Machine-learning estimates, not calculations

[ML-estimated r²SCAN+rVV10] TiS2(0001) (P-3m1) with a ZnTe(111)B (F-43m) overlayer: work of separation = 0.31 J/m²
[ML-estimated r²SCAN+rVV10] Nb3Pt(110) (Pm-3n) with a TmIn3(110) (Pm-3m) overlayer: work of separation = 3.21 J/m²
[ML-estimated r²SCAN+rVV10] PbSe(100) (Fm-3m) with an IrO2(110) (P42/mnm) overlayer (remark: this method failed a lab check: work of separation): work of separation = 1.45 J/m²
[ML-estimated r²SCAN+rVV10] R-3c NaNO3(0001) on P63/mmc WSe2(0001): work of separation = 0.2 J/m²